formula, symmetry, system, theory, remark, result
LiMg2GaTe4, "I-42m, no. 121", -, ML-DFT-r2SCAN, -, "κL (avg., isotopically pure, 300 K, r2SCAN-BTE) 7.0 W m-1 K-1"
Na9ScMo6O24, "R-3, no. 148", "neutral oxygen vacancy, O-rich", ML-r²SCAN+U, -, ΔEf 4.67 eV
Sr3SnTe4, "P-1, no. 2", -, ML-r²SCAN+rVV10, -, estimated band gap Eg 1.75 eV
Al alloyed with Ba (T = 800 K), -, -, ML-DFT-r2SCAN, -, Gibbs free energy of grain boundary segregation -2.21 eV
1L-arsenene in contact with Os (0001), -, -, ML-r²SCAN+rVV10 with HSE06 band edges, this method failed a lab check, n-type Schottky barrier 0.86 eV
HgSnF6, P42/mcm, -, ML-DFT-HSE06, -, estimated band gap Eg 4.20 eV
LaAuIn4Si2, "R-3m, no. 166", -, ML-DFT-r2SCAN, -, shear elastic modulus 29.7 GPa
Cd3TeCs6, "Pnn2, no. 34", -, ML-r²SCAN+rVV10, -, formation energy from the elements -0.36 eV/atom
α-BiTaO4 (010)/C15 PrMg2 (111) junction, -, -, ML-r²SCAN+rVV10, this method failed a lab check, interfacial work of separation 3.06 J/m^2
"gallium-tellurium-selenium glass (17 at.% Ga, 61 at.% Te and 22 at.% Se)", -, -, ML-r²SCAN with HSE06's shift, a learned potential made the glass; this method failed a lab check, estimated optical gap E_opt from Tauc extrapolation 0.68 eV
Si-Bi-Ga-O glass (cation ratio Si:Bi:Ga = 66:22:12), -, -, ML-r²SCAN with HSE06's shift, a learned potential made the glass; this method failed a lab check, estimated optical gap E_opt from Tauc extrapolation 4.67 eV
(1 0 1)-oriented Be2SiSe4 surface, "I-42m, no. 121", -, ML-RPBE, -, ΔE_H (RPBE) 1.01 eV
Ca5MnN5, "Pbcm, no. 57", -, ML-DFT-HSE06, -, estimated band gap Eg 2.03 eV
Cs2NaYI6, "Fm-3m, no. 225", -, ML-DFT-r2SCAN, -, ε(0) 8.1
β-AlGaO3/β-Al1.5Ga0.5O3 on β-Ga2O3(010), -, -, an ML model of a dielectric-dependent hybrid+SOC, this method failed a lab check, conduction band offset Ec(second layer) − Ec(first layer) 0.38 eV
(1 0 0)-oriented BaRh2P2 surface, "I4/mmm, no. 139", -, ML-DFT-r2SCAN, -, surface energy σ 0.87 J/m^2
BeZnBiSb2As, "P41212, no. 92", "antimony vacancy, in the growth that favours it most", ML-r²SCAN with HSE06 band edges, further charges may be stable, defect formation enthalpy with the Fermi energy at midgap 1.69 eV
GdCrCl6, "C2, no. 5", -, ML-DFT-HSE06, -, estimated band gap Eg 4.08 eV
"gallium-arsenic-selenium glass (12 at.% Ga, 5 at.% As and 83 at.% Se)", -, -, ML-DFT-r2SCAN, a learned potential made the glass, low-frequency dielectric constant 10.4
crystalline IrWC2/HfO2 gate stack, -, -, ML-DFT-r2SCAN, a learned potential made the glass, unrelaxed work of separation 1.69 J/m^2
PbReO3F3, "R3, no. 146", -, ML-DFT-r2SCAN, -, compression modulus 30.0 GPa
magnesium telluride, "P63/mmc, no. 194", fluorine incorporated on the tellurium sublattice, ML-DD-RSH-CAM, further charges may be stable, E(+/0) - E_VBM 1.66 eV
1L-PtTe2 in contact with Sn (100), -, -, ML-r²SCAN+rVV10 with HSE06 band edges, this method failed a lab check, n-type Schottky barrier 0.68 eV
"crystalline Ti3RhN4/HfSiO4 gate stack, interfacial oxygen 4.5 nm⁻²", -, -, ML-DFT-r2SCAN, a learned potential made the glass, unrelaxed work of separation 2.72 J/m^2